Predictions of a model fitted to DFT for materials that may not exist

Task: estimate the ML-r2SCAN meta-GGA result for Ti3Ru2(PO4)6 (space group R3).
Answer: predicted bandgap volume deformation potential αV -0.96 eV

Q: What does ML-r2SCAN+rVV10 with HSE06 band edges give for Nb4AlC3(0001) on cubic C(100), lattice match 2 (remark: this method failed a lab check)?
A: The p-SBH is 1.19 eV.

Q: What does ML-r2SCAN meta-GGA give for Pb2(AsO4)I (space group P21/c)?
A: The predicted band gap with SOC is 2.60 eV.

Q: What does ML-r2SCAN+rVV10 give for CrScRh2 (space group #166)?
A: The magnetisation μ0M is 0.002 T.

Q: What does ML-r2SCAN shifted to the HSE06 gap give for Rb2Mg3H8 (space group #12)?
A: The η_max of an ideal 0.5 μm thick solar cell (direct transitions only) is 0.0 %.

Task: estimate the ML-r2SCAN meta-GGA result for Er3Au3As4 (space group #220) (at 300 K).
Answer: lattice contribution to the thermal conductivity with 100 nm grains 0.73 W/m-K

Q: What does ML-r2SCAN meta-GGA give for Fe4Ag4Pd12Au9Se3 (space group #139)?
A: The speed of longitudinal sound waves is 3.72 km/s.

Q: What does ML-r2SCAN with spin–orbit coupling give for Mg(NH3)2Br2 (space group C2/m)?
A: The valence-band spin splitting is 0.00 meV.